Rough figures, taken from calculations and perturbed at random

Formula & Space group & System & Method & Remark & Result \\
\hline
wurtzite AlN & - & titanium-carbon pair (TiAl–CN) & approximate hybrid DFT (HSE06) & - & association energy for (C_N-Ti_Al)¹⁻ from C_N¹⁻ + Ti_Al⁰ (> 0 is attractive) 0.46 eV \\
α-Al2O3 & R-3c, No. 167 & zinc-titanium pair (ZnAl–TiAl) & approximate hybrid DFT (HSE06) & - & association energy for EF at the VBM (> 0 is attractive) 0.23 eV \\
HfZrO4 & Pc & C on O's site next to Ga on Hf's site, an ordered alloy & approximate hybrid DFT (HSE06) & the host may rearrange around C_O–Ga_Hf(+5); C_O–Ga_Hf(+5) may not be converged; the host may rearrange around C_O(+6); C_O(+6) may not be converged; the host may rearrange around Ga_Hf(+1) & association energy for Fermi level at the host's own trapped hole's level (> 0 is attractive) 1.88 eV \\
baddeleyite-type HfO2 & - & strontium-calcium pair (SrHf–CaHf) & approximate hybrid DFT (HSE06) & - & association energy for EF at midgap (> 0 is attractive) -0.79 eV \\